Machine-learning estimates for real and hypothetical materials (not first-principles results):

melt-quenched amorphous Zr27H24N18C31 (density 2.713 g/cm³) was studied in ML-r2SCAN+rVV10 (remark: a learned potential made the glass), where its mean bond length equals 1.901 Å. Within ML-r2SCAN+rVV10, CaTiSnPb2O9 [P2_1/c] is found to have a predicted least direct gap of 1.61 eV. Within ML-r²SCAN, Ca2Zn3Ga4Al [P-4m2] is found to have a daylight through a 10 nm film of 17.8 %. Ni3Sc2MoO9 [P-3m1] was studied in ML-r2SCAN+U, where its volume equals 11.0 Å³/atom. Within ML-r2SCAN+rVV10, SrLa2Te4 [Cmcm] is found to have an electron density of states mass of 0.79 m_e. Within ML-r²SCAN, NaP4N7 [C2/c] (at 300 K) is found to have a frequency below which heat is carried (50%) of 96 cm-1. Within ML-r²SCAN, La3RuZn3Sn2 [P-62m] is found to have a Debye temperature of 229 K. Within ML-r²SCAN, Zr2TaGe [P4/mmm] is found to have a formation energy with spin-orbit coupling of -0.37 eV/atom. Within ML-r²SCAN, CdInPS [R3m] is found to have a zero point energy of 35.1 meV/atom. Within ML-r2SCAN+rVV10, an Al(111) coating on NaTaO3(120) (remark: this method failed a lab check) is found to have a contact angle of 101 degrees. SrTe2F10 [C2/c] was studied in ML-r2SCAN+rVV10, where its predicted least direct gap slope with log volume equals 1.09 eV. Within ML-r2SCAN+U, BaSrLaCoO5 [R-3] is found to have a magnetisation of 0.004 T. Within ML-r²SCAN, TaBeSi [P6_3/mmc] is found to have a mean phonon frequency of 335 cm-1. Within ML-r²SCAN, LaHfO [P21/m] is found to have a mean interband ε2 from 800 to 2500 nm of 25.4. CaAg2Se2 [P-3m1] was studied in ML-r2SCAN+rVV10, where its vibrational free energy (200 K) equals -15.7 meV/atom. SrRhV2O8 [P-3m1] was studied in ML-r²SCAN, where its volume equals 14.6 Å³/atom. Sr6As3N [R-3] was studied in ML-r2SCAN and r2SCAN+rVV10, where its refractive index equals 2.54. HfZr2P [Cmcm] was studied in ML-r²SCAN, where its lowest plasmon equals 18.1 eV. SrBa3Cu2O6 [Cm] was studied in ML-r2SCAN and HSE06, where its size of hydrostatic d equals 0.37 pC/N. HfNiPt [Imm2] was studied in ML-r²SCAN, where its resistivity times mean free path along best axis equals 9.4 ×10⁻¹⁶ Ω m². Within ML-r2SCANh, of the electrons alone, at long wavelengths, MgZnSi2As4 [I-4] is found to have a birefringence of 0.029. Sc4GaFe12SnC5 [P4/mmm] was studied in ML-r²SCAN, where its reflectance (dip in reflectance) equals 43.3 %. Within ML-r2SCAN and PBEsol+U, HgGa2S4 [I-42m] is found to have a largest thickness coupling k2 of 1.26 %. HfCoNiZn [Cmm2] was studied in ML-r²SCAN, where its log moment slope with log volume equals 1.71.